Estimates, from a fitted model

Columns: ML-estimated atomic volume [Å³]; ML-estimated thermal conductivity [W/(m K)]; ML-estimated shear modulus [GPa]; ML-estimated formation energy [eV per atom]
Si₂Ag₆Se₇, 23.6, 0.268, 12.0, -0.32
PtC₆N₈H₁₀I₂Cl₂, 14.06, 1.73, 5.7, 0.00
diyttrium triselenide (Y₂Se₃), 27.8, 2.59, 25.8, -2.1
I₀.₃Br₀.₇GaO, 22.2, 2.75, 16.6, -1.6
LuFO, 12.65, 5.7, 75, -4.2
Ga₂B₀.₉₃Pt₀.₀₇, 13.90, 24.5, 52, -0.04
EuPdCl₄, 25.4, 1.39, 11.2, -1.8
P-1 TlH₂S₃Se, 20.6, 0.70, 7.4, -0.15
C2/c CrSi₂O₅, 10.04, 5.2, 79, -2.8
Ca2AuIn, 26.4, 31.4, 20.4, -0.62
CaTe₅, 33.5, 8.4, 12.8, -0.54
Ca2C5Co3, 12.30, 11.2, 60, -0.16
C2/c KC₂S₂NO₄F₆, 14.52, 1.02, 5.8, -1.4
YbMg₂P₂, 21.3, 4.12, 44.7, -1.1
Mo0.99W0.01Se2, 20.1, 29.9, 33.7, -0.8
TiHf₃Cu₂, 17.76, 25.2, 57, -0.14
P2₁/c RbCeTa₄O₁₂, 13.34, 2.29, 67, -3.2
CrP₂F₁₂, 13.62, 1.65, 10.2, -2.8
Zn₂W, 14.46, 20.1, 86, 0.03
I-42d Be₀.₀₁Cd₀.₉₉GeP₂, 22.2, 9.1, 37.0, -0.18
CsAuBr4, 35.5, 0.391, 4.68, -0.9
Hf₃Ni₃Bi₄, 20.1, 2.33, 52, -0.43
P2₁3 Mg₂Li₂W₃O₁₂, 13.13, 2.54, 35.8, -2.5
Ti3Ru4B7, 9.96, 21.7, 174, -0.78